These calculated values have been blurred a little, so none is exact.

We report the approximate HSE06 solute segregation energy ΔE_seg referenced to a bulk-like site in Si for the Si0.5Ge0.5/Si(110) interface containing Br interstitials (1.19×10¹⁴ atoms/cm²) (remark: another sort of site lies lower; the alloy is an ordered stand-in) as about -0.17 eV.
The predicted E_m (3D) for Te migration by the vacancy mechanism in AlAs (F-43m, zinc-blende, on As's site, paired with a vacancy of As, charge 0), using approximate r2SCAN, is 2.67 eV.
We report the approximate r2SCAN substitutional impurity energy in the third atomic plane of silicon, referenced to the principal interface site for Si0.5Ge0.5 on (111) Si with Sb substitution for either Ge or Si at the interface (1.95×10¹⁴ atoms/cm²) (remark: the alloy is an ordered stand-in) as about 0.03 eV.
Property: interfacial segregation energy relative to bulk GaP; system: the GaP/Si(001) interface containing O interstitials (0.84×10¹⁴ atoms/cm²); approximate r2SCAN value: about -1.58 eV.
Based on approximate HSE06, the charge-state transition level (3+/2+) under the CBM for the Ta-C pair (Ta_Hf–C_O) in m-HfO2 is estimated at 2.9 eV.
What does approximate HSE06 give for the E_bind for Fermi energy at the conduction band edge (isolated defects minus complex) of the vacancy-Cl pair (V_Zn–Cl_Se) in cubic ZnSe? 1.41 eV.
Approximate r2SCAN+rVV10 with HSE06 band edges puts the valence band lineup (WO3 measured from HfS3) for tetragonal WO3(001) on monoclinic HfS3(001) at about -1.40 eV.
For V_Ir-mediated In_Ir diffusion in Ir (Fm-3m, fcc), approximate r2SCAN gives the maximum E_saddle among steps that move the dopant as 1.15 eV.
The entry for the Ca-C pair (Ca_Zr–C_O) in monoclinic ZrO2 records the approximate r2SCAN energy of the lowest-lying structure found with net charge -4 and pair distance 3.88 Å, referenced to the closest pair as -0.95 eV.
For the Te-O pair (Te_As–O_As) in B3 AlAs, the energy of the lowest-lying structure found with net charge +2 and pair distance 5.68 Å, referenced to the closest pair at the approximate r2SCAN level of theory is about -0.03 eV.
